Q: What does ML-HSE06+SOC give for In<sub>x</sub>Ga<sub>1−x</sub>Sb (x = 0.625)/In<sub>0.125</sub>Al<sub>0.75</sub>Ga<sub>0.125</sub>As<sub>0.125</sub>Sb<sub>0.875</sub>, strained to GaSb (110) (remark: this method failed a lab check)?
A: The hole barrier from the first layer into the second is 0.6 eV.

Q: What does ML-r²SCAN+rVV10 with HSE06 band edges give for Bi<sub>2</sub>O<sub>2</sub>S(021) deposited on rhombohedral Al<sub>2</sub>O<sub>3</sub>(01-12)?
A: The valence offset (film less substrate) is 2.0 eV.

Q: What does ML-r2SCAN meta-GGA give for melt-quenched amorphous Fe–W–B (58 at.% Fe, 14 at.% W and 28 at.% B) (remark: a learned potential made the glass)?
A: The density is 9.6 g/cm³.

Q: What does ML-r²SCAN+rVV10 give for LuAg<sub>3</sub>Cl<sub>6</sub> (space group No. 148)?
A: The hole mass is 3 m_e.

Task: estimate the ML model of a dielectric-dependent hybrid+SOC result for LaGa<sub>x</sub>Sc<sub>1−x</sub>O<sub>3</sub> (x = 0.75)/CaSnO<sub>3</sub>, strained to KTa<sub>0.25</sub>Nb<sub>0.75</sub>O<sub>3</sub> (001) (remark: this method failed a lab check).
Answer: electron barrier from the first layer into the second -2.3 eV

Task: estimate the ML-r²SCAN+rVV10 with HSE06 band edges result for RhF<sub>3</sub>(10-14) deposited on hexagonal CdS(0001)A.
Answer: valence offset (film less substrate) -0.4 eV

Q: What does ML-r2SCAN meta-GGA give for Na<sub>4</sub>Be<sub>2</sub>Si<sub>3</sub>PdS<sub>11</sub> (space group No. 205)?
A: The static dielectric constant is 9.

Task: estimate the ML-r²SCAN, quasi-harmonic to first order result for LuCo<sub>6</sub>Ge<sub>4</sub> (space group No. 166).
Answer: mean linear thermal expansion at 300 K by r2SCAN 13 10⁻⁶/K

Q: What does ML-r2SCAN meta-GGA give for the (100) surface of RbLiCuAlSnSe5 (space group P2221)?
A: The ionization potential is 4.5 eV.

Task: estimate the ML-HSE06 hybrid DFT result for CrSnNbO<sub>6</sub> (space group No. 2).
Answer: predicted band gap 3.5 eV

Q: What does ML-r2SCAN meta-GGA give for Sr<sub>2</sub>LaScO<sub>5</sub> (space group No. 4)?
A: The predicted band gap is 4.0 eV.

Q: What does ML-r2SCAN meta-GGA give for 1M-K<sub>3</sub>Co(CN)<sub>6</sub>?
A: The electron effective mass is 37 m_e.

Task: estimate the ML-r2SCAN meta-GGA result for BaTa<sub>2</sub>O<sub>4</sub> (space group No. 57).
Answer: formation energy -2.9 eV/atom

Q: What does ML-r2SCAN meta-GGA give for Ba5Sr20Zn3In2 (space group Cmmm)?
A: The plasma frequency is 1.3 eV.

Q: What does ML-r2SCAN meta-GGA give for Ta<sub>2</sub>Pt (space group No. 139)?
A: The plasma frequency is 5.8 eV.

Q: What does ML-r2SCAN meta-GGA give for a (100)-oriented Rb<sub>16</sub>Cd<sub>7</sub>NiF<sub>32</sub> surface (space group No. 47)?
A: The surface energy is 0.3 J/m2.

Task: estimate the ML-RPBE result for a (100)-oriented CuBe<sub>2</sub>AlTe<sub>4</sub> surface (space group No. 82).
Answer: adsorption energy of N by RPBE 0.2 eV

Q: What does ML-r²SCAN+U give for AgCo<sub>2</sub>O<sub>4</sub> (space group No. 12)?
A: The bulk modulus is 143 GPa.

Task: estimate the ML-r2SCAN meta-GGA result for Sr<sub>2</sub>Rh<sub>2</sub>Te (space group No. 71).
Answer: resistivity at 300 K 48 μΩ cm

Task: estimate the ML-r²SCAN+rVV10 with HSE06 band edges result for B on the P site in B<sub>7</sub>AsP<sub>6</sub> (space group No. 146) (in the growth that favours it most) (remark: further charges may be stable).
Answer: formation energy with Fermi level in mid gap 2.2 eV

Q: What does ML-r2SCAN meta-GGA give for Be<sub>3</sub>Ti/a-HfO<sub>2</sub> (remark: a learned potential made the glass; this method failed a lab check)?
A: The effective work function is 3.6 eV.

Q: What does ML-r2SCAN meta-GGA give for K<sub>3</sub>OsSe<sub>5</sub> (space group No. 63)?
A: The predicted band gap is 0.1 eV.

Q: What does ML-r²SCAN+U give for Ba<sub>2</sub>Bi<sub>2</sub>O<sub>5</sub> (space group No. 55)?
A: The formation energy is -2.1 eV/atom.

Task: estimate the ML-r2SCAN meta-GGA result for crystalline TiC/a-ZrO<sub>2</sub>, with 2 interfacial O atoms per nm² (remark: a learned potential made the glass).
Answer: unrelaxed work of separation 4.6 J/m²